* Sc2Rh2Al (C2/c): ML-r2SCAN meta-GGA crystal binding energy relative to isolated atoms 5.46 eV per atom
* monoclinic La32Ga7AgBi4 (C2, monoclinic): ML-r2SCAN meta-GGA crystal binding energy relative to isolated atoms 4.05 eV per atom
* orthorhombic NaLi2S24 (Imma, orthorhombic): ML-r2SCAN+rVV10 crystal binding energy relative to isolated atoms 3.06 eV per atom
* tetragonal Ti2WNi2Au2 (I4/mmm, tetragonal): ML-r2SCAN meta-GGA crystal binding energy relative to isolated atoms 5.04 eV per atom
* monoclinic KRbV4Sb2O16 (Cm, monoclinic): ML-r2SCAN meta-GGA crystal binding energy relative to isolated atoms 5.17 eV per atom
* monoclinic AgPd2S4 (C2/m, monoclinic): ML-r2SCAN meta-GGA crystal binding energy relative to isolated atoms 3.47 eV per atom
* monoclinic CaY2HfSe6 (C2/m, monoclinic): ML-r2SCAN+rVV10 crystal binding energy relative to isolated atoms 5.39 eV per atom
* rhombohedral Li6Bi7Te14 (R-3, rhombohedral): ML-r2SCAN+rVV10 crystal binding energy relative to isolated atoms 2.86 eV per atom
* SbS (P-3m1): ML-r2SCAN meta-GGA crystal binding energy relative to isolated atoms 2.92 eV per atom
* rhombohedral BaLa2Ag2Au2 (R-3m, rhombohedral): ML-r2SCAN meta-GGA crystal binding energy relative to isolated atoms 3.74 eV per atom
* cubic PrAlGe3 (Fm-3m, cubic): ML-r2SCAN meta-GGA crystal binding energy relative to isolated atoms 4.20 eV per atom
* tetragonal Na10Te3Br4 (I4/mmm, tetragonal): ML-r2SCAN meta-GGA crystal binding energy relative to isolated atoms 2.73 eV per atom